compound, functional, remark, result
Si3Ge(210) [diamond structure (310)] grown on CdZnTe2(100) [zincblende (110)], ML-r2SCAN+rVV10 with HSE06 band edges, -, valence band offset (Si3Ge relative to CdZnTe2) 0.6 eV
Rb2O(111) grown on rhombohedral InSe(0001), ML-r2SCAN+rVV10 with HSE06 band edges, -, valence band offset (Rb2O relative to InSe) 0.8 eV
RbTmS2(0001) grown on Sb2Te2Se(0001), ML-r2SCAN+rVV10 with HSE06 band edges, 4f levels left out, valence band offset (RbTmS2 relative to Sb2Te2Se) 0.3 eV
Y2MoO6(100) grown on hexagonal GaN(11-20), ML-r2SCAN+rVV10 with HSE06 band edges, -, valence band offset (Y2MoO6 relative to GaN) -0.8 eV